These calculated values have been blurred a little, so none is exact

Compound & Space group & System & Functional & Remark & Result \\
\hline
MgO & Fm-3m & Li hopping via vacancies, rock-salt, on Mg's site, paired with a vacancy of Mg, charge -3 & approximate r2SCAN & The guest and the vacancy have formal charges of one sign, so they may repel, and be kept together only by the definition & diffusion barrier (in all three dimensions) 1.37 eV \\
LiTaO3 & R3c & Cu_i with charge +2, rhombohedral, unpaired electrons: 1 & approximate HSE06 & - & hopping barrier for long-range diffusion (within the (0 0 1) plane) 1.32 eV \\
Cu2O & Pn-3m & migration of interstitial gallium, cuprite, charge +1 & approximate r2SCAN & - & hopping barrier for long-range diffusion (in all three dimensions) 0.57 eV \\
GaP & - & Co atom at an interstitial site, q = +1, zinc-blende, unpaired electrons: 2 & approximate HSE06 & - & migration barrier (in all three dimensions) 0.53 eV \\
GeO2 & P42/mnm & Co migration by the interstitial mechanism, rutile, charge +2, unpaired electrons: 1 & approximate r2SCAN & By the program's test, r2SCAN's top is a crossing of two electronic states, and not a smooth saddle; If the spin changes on the way, to 3 unpaired electrons, the barrier in r2SCAN could be as low as 0.66 eV; If the spin changes on the way, to 3 unpaired electrons, the barrier in HSE06 could be as low as 0.41 eV & energy barrier for diffusion (excluding formation) (along [0 0 1]) 1.27 eV \\
GaN & - & +4 state of the Zr interstitial, wurtzite & approximate r2SCAN & In r2SCAN a form with the displaced host atom further from the guest, or the host further rearranged, lies up to 0.2 eV below the lowest compact form & migration barrier (within the (0 0 1) plane) 0.93 eV \\
TiO2 & P42/mnm & B migration by the interstitial mechanism, rutile, charge +3 & approximate r2SCAN & - & migration barrier (along [0 0 1]) 0.6 eV \\
InP & F-43m & interstitial boron diffusion, zinc-blende, charge +1 & approximate r2SCAN & - & hopping barrier for long-range diffusion (in all three dimensions) 0.73 eV \\
Ga2O3 & C2/m & Sb migration by the interstitial mechanism, β-phase, charge +3 & approximate r2SCAN & - & hopping barrier for long-range diffusion (along [0 1 0]) 0.59 eV \\